Surrogate-model predictions

| compound | functional | remark | W_sep [J/m²] |
|---|---|---|---|
| lanthanum tristannide (100) [Pm3̄m] on gold(100) [Fm3̄m] | surrogate r²SCAN+rVV10 | - | 2.25 |
| Hf₅Te₄(100) [I4/m] on RbAgO(110) [I4/mmm] | surrogate r²SCAN+rVV10 | this method failed a lab check: work of separation | 0.55 |
| dititanium oxide (011̄1) [P3̄m1] on yttrium monosilicide (111) [Cmcm] | surrogate r²SCAN+rVV10 | - | 2.4 |
| ytterbium disilicide (101̄1) [P6/mmm] on LiZn(111) [Fd3̄m] | surrogate r²SCAN+rVV10 | - | 1.37 |
| Fm-3m PtSn2(110) on Fm-3m Na2Se(110) | surrogate r²SCAN+rVV10 | this method failed a lab check: work of separation | 0.81 |
| niobium(110) [Im3̄m] on cobalt digermanide (111) [Cmce] | surrogate r²SCAN+rVV10 | - | 3.96 |
| dinickel boride (101) [I4/mcm] on pentatungsten trisilicide (100) [I4/mcm] | surrogate r²SCAN+rVV10 | - | 3.51 |
| F-43m AlAs(100) on Fd-3m Co3O4(100) | surrogate r²SCAN+rVV10 | - | 3.25 |
| Hf₃Ge₂(100) [P4/mbm] on osmium(101̄1) [P6₃/mmc] | surrogate r²SCAN+rVV10 | - | 4.78 |
| zinc thiogallate (100) [I4̄] on hafnium germanate (001) [I4₁/a] | surrogate r²SCAN+rVV10 | - | 0.33 |
| Hf₅Si₃(101̄1) [P6₃/mcm] on Hf₅Ge₃(101̄1) [P6₃/mcm] | surrogate r²SCAN+rVV10 | - | 3.66 |
| tungsten disilicide (110) [I4/mmm] on Bi₂GeO₅(100) [Cmc2₁] | surrogate r²SCAN+rVV10 | this method failed a lab check: work of separation | 1.84 |
| dicobalt boride (110) [I4/mcm] on tin selenide (100) [Pnma] | surrogate r²SCAN+rVV10 | this method failed a lab check: work of separation | 2.14 |
| Ni₃Sn₄(100) [C2/m] on NaTlO₂(101̄4) [R3̄m] | surrogate r²SCAN+rVV10 | this method failed a lab check: work of separation | 1.47 |
| titanium monoboride (210) [Pnma] on NbIr₃(100) [Pm3̄m] | surrogate r²SCAN+rVV10 | - | 5.13 |
| strontium(101̄1) [P6₃/mmc] on rhodium(111) [Fm3̄m] | surrogate r²SCAN+rVV10 | - | 2.7 |
| Ti₃B₄(001) [Immm] on copper niobium selenide (110) [P4̄3m] | surrogate r²SCAN+rVV10 | this method failed a lab check: work of separation | 1.82 |
| Ba₂Nb₅O₉(001) [P4/mmm] on niobium nitride (101̄2) [P6̄m2] | surrogate r²SCAN+rVV10 | - | 2.82 |
| Zr₃Si(100) [P4₂/n] on Ta₂GaC(0001) [P6₃/mmc] | surrogate r²SCAN+rVV10 | - | 4.05 |
| CoPt(100) [P4/mmm] on barium hexafluorogermanate (011̄2) [R3̄m] | surrogate r²SCAN+rVV10 | this method failed a lab check: work of separation | 0.58 |
| copper aluminum ditelluride (110) [I4̄2d] on barium titanate (210) [P4mm] | surrogate r²SCAN+rVV10 | - | 1.14 |
| AuSn₄(010) [Ccce] on Nb₃B₂(100) [P4/mbm] | surrogate r²SCAN+rVV10 | - | 2.84 |
| titanium carbide (100) [Fm3̄m] on CaTi₂O₄(021) [Cmcm] | surrogate r²SCAN+rVV10 | - | 2.9 |
| HfMo₂(110) [Fd3̄m] on chromia(011̄2) [R3̄c] | surrogate r²SCAN+rVV10 | this method failed a lab check: work of separation | 3.34 |
| Ta₂Te₃(201̄) [C2/m] on Nb₃Te(100) [Pm3̄n] | surrogate r²SCAN+rVV10 | - | 1.65 |
| cobalt(111) [Fm3̄m] on nickel monoaluminide (110) [Pm3̄m] | surrogate r²SCAN+rVV10 | - | 3.77 |
| Pd₃B(001) [Pnma] on bismuth sulfide (100) [Pnma] | surrogate r²SCAN+rVV10 | this method failed a lab check: work of separation | 1.02 |
| P63/mmc Os(10-11) on P42/mnm IrO2(100) | surrogate r²SCAN+rVV10 | - | 3.78 |
| I4/mmm Ca4Sb2O(001) on I-42m NiSi3P4(100) | surrogate r²SCAN+rVV10 | - | 0.63 |
| Fm-3m Rh(100) on I4/mmm WSi2(001) | surrogate r²SCAN+rVV10 | - | 5.53 |
| ruthenium aluminide (110) [Pm3̄m] on Bi₁₂GeO₂₀(110) [I23] | surrogate r²SCAN+rVV10 | this method failed a lab check: work of separation | 1.32 |
| gold(100) [Fm3̄m] on potassium hexachloropalladate(IV) (100) [Fm3̄m] | surrogate r²SCAN+rVV10 | this method failed a lab check: work of separation | 0.45 |